Predictions of a model fitted to DFT for known or invented materials

Calculations on amorphous (HfO2)0.552(ZrO2)0.281(SiO2)0.125(Al2O3)0.042 with ML-r2SCAN+rVV10 (remark: a learned potential made the glass) yield a Young's modulus of 135 GPa.
Calculations on monoclinic IrTlAs2Se6 in No. 4 with ML-r2SCAN+rVV10 yield a shear modulus of 14.9 GPa.
Calculations on Cs8AuIn8Ge3 in R-3c with ML-r2SCAN yield an electronic permittivity by r2SCAN of 9.1.
Calculations on a dilute solid solution of silicon in hexagonal Ru (ruthenium) in No. 194 with ML-r2SCAN yield a heat of solution from its element of -0.48 eV.
With ML-r2SCAN with HSE06 band edges, we obtain for Ni on Mg's site in Mg2CdN2 in P3m1 (remark: further charges may be stable) a transition level above valence band (+1/0) of 0.86 eV.
With ML-r2SCAN, we obtain for tetragonal Pd8BiSnNb in No. 139 a plasma frequency of 3.55 eV.
With ML-r2SCAN+rVV10, we obtain for MoSi2(101) with a Ni(001) overlayer (remark: this method failed a lab check) a work of separation of 4.56 J/m².
With ML-r2SCAN, we obtain for Co on amorphous HfSiO4 (remark: a learned potential made the glass) a unrelaxed work of separation of 1.18 J/m².
Calculations on the (10-11) face of rhombohedral CuCSO3F3 in No. 148 (from the bulk band edges) with ML-r2SCAN+rVV10 yield an ionization potential of 6.02 eV.
With ML-r2SCAN+U, we obtain for the (11-20) face of trigonal RuCoBaO6 in No. 149 (from the bulk band edges) an ionization potential of 5.88 eV.
With ML-r2SCAN+U, we obtain for orthorhombic VYGeTe5 in No. 55 a shear modulus of 14.2 GPa.
Calculations on orthorhombic OsMgLa in No. 64 with ML-r2SCAN yield a formation energy of -0.10 eV per atom.